{"compound": "bilayer GeBi2Se4", "method": "ML-r2SCAN+rVV10", "remark": "this method failed a lab check", "work of separation W_sep [J/m²]": 0.302}
{"compound": "TaFe2Te3 in bilayer form", "method": "ML-r2SCAN+rVV10", "remark": "this method failed a lab check", "work of separation W_sep [J/m²]": 0.340}
{"compound": "ThS2I2 in bilayer form", "method": "ML-r2SCAN+rVV10", "remark": "this method failed a lab check", "work of separation W_sep [J/m²]": 0.205}
{"compound": "bilayer CuSe", "method": "ML-r2SCAN+rVV10", "remark": "this method failed a lab check", "work of separation W_sep [J/m²]": 0.374}
{"compound": "Ta2PdTe6 in bilayer form", "method": "ML-r2SCAN+rVV10", "remark": "this method failed a lab check", "work of separation W_sep [J/m²]": 0.352}
{"compound": "Zr5P2Te4 in bilayer form", "method": "ML-r2SCAN+rVV10", "remark": "this method failed a lab check", "work of separation W_sep [J/m²]": 0.381}
{"compound": "bilayer SiO2", "method": "ML-r2SCAN+rVV10", "remark": "this method failed a lab check", "work of separation W_sep [J/m²]": 0.246}
{"compound": "bilayer WAg2Se4", "method": "ML-r2SCAN+rVV10", "remark": "this method failed a lab check", "work of separation W_sep [J/m²]": 0.280}
{"compound": "ZrO(OH)2 in bilayer form", "method": "ML-r2SCAN+rVV10", "remark": "this method failed a lab check", "work of separation W_sep [J/m²]": 0.726}
{"compound": "bilayer NbIrTe4", "method": "ML-r2SCAN+rVV10", "remark": "this method failed a lab check", "work of separation W_sep [J/m²]": 0.364}
{"compound": "bilayer WO3", "method": "ML-r2SCAN+rVV10", "remark": "this method failed a lab check", "work of separation W_sep [J/m²]": 0.423}
{"compound": "Sn5P2Te4 in bilayer form", "method": "ML-r2SCAN+rVV10", "remark": "this method failed a lab check", "work of separation W_sep [J/m²]": 0.357}
{"compound": "bilayer IO2", "method": "ML-r2SCAN+rVV10", "remark": "this method failed a lab check", "work of separation W_sep [J/m²]": 0.583}
{"compound": "bilayer Sr(OH)2", "method": "ML-r2SCAN+rVV10", "remark": "this method failed a lab check", "work of separation W_sep [J/m²]": 0.477}
{"compound": "bilayer SiH", "method": "ML-r2SCAN+rVV10", "remark": "this method failed a lab check", "work of separation W_sep [J/m²]": 0.155}
{"compound": "bilayer TaSe4Br", "method": "ML-r2SCAN+rVV10", "remark": "this method failed a lab check", "work of separation W_sep [J/m²]": 0.275}
{"compound": "VS2Br2 in bilayer form", "method": "ML-r2SCAN+rVV10", "remark": "this method failed a lab check", "work of separation W_sep [J/m²]": 0.220}
{"compound": "FeCd2Se3 in bilayer form", "method": "ML-r2SCAN+rVV10", "remark": "this method failed a lab check", "work of separation W_sep [J/m²]": 0.304}
{"compound": "CoI2 in bilayer form", "method": "ML-r2SCAN+rVV10", "remark": "this method failed a lab check", "work of separation W_sep [J/m²]": 0.217}
{"compound": "HfO2 in bilayer form", "method": "ML-r2SCAN+rVV10", "remark": "this method failed a lab check", "work of separation W_sep [J/m²]": 0.425}
{"compound": "InTeI in bilayer form", "method": "ML-r2SCAN+rVV10", "remark": "this method failed a lab check", "work of separation W_sep [J/m²]": 0.197}
{"compound": "BiCl3 in bilayer form", "method": "ML-r2SCAN+rVV10", "remark": "this method failed a lab check", "work of separation W_sep [J/m²]": 0.192}
{"compound": "InSeS3 in bilayer form", "method": "ML-r2SCAN+rVV10", "remark": "this method failed a lab check", "work of separation W_sep [J/m²]": 0.275}
{"compound": "Nb2Te in bilayer form", "method": "ML-r2SCAN+rVV10", "remark": "this method failed a lab check", "work of separation W_sep [J/m²]": 0.520}
{"compound": "bilayer ZnI2", "method": "ML-r2SCAN+rVV10", "remark": "this method failed a lab check", "work of separation W_sep [J/m²]": 0.189}
{"compound": "FeOBr in bilayer form", "method": "ML-r2SCAN+rVV10", "remark": "this method failed a lab check", "work of separation W_sep [J/m²]": 0.232}
{"compound": "bilayer NbOTe2", "method": "ML-r2SCAN+rVV10", "remark": "this method failed a lab check", "work of separation W_sep [J/m²]": 0.347}
{"compound": "SnP2S6 in bilayer form", "method": "ML-r2SCAN+rVV10", "remark": "this method failed a lab check", "work of separation W_sep [J/m²]": 0.245}
{"compound": "Nb3SBr7 in bilayer form", "method": "ML-r2SCAN+rVV10", "remark": "this method failed a lab check", "work of separation W_sep [J/m²]": 0.248}
{"compound": "ScI3 in bilayer form", "method": "ML-r2SCAN+rVV10", "remark": "this method failed a lab check", "work of separation W_sep [J/m²]": 0.188}
{"compound": "Pd(OH)2 in bilayer form", "method": "ML-r2SCAN+rVV10", "remark": "this method failed a lab check", "work of separation W_sep [J/m²]": 0.729}
{"compound": "Mg2Al2S5 in bilayer form", "method": "ML-r2SCAN+rVV10", "remark": "this method failed a lab check", "work of separation W_sep [J/m²]": 0.246}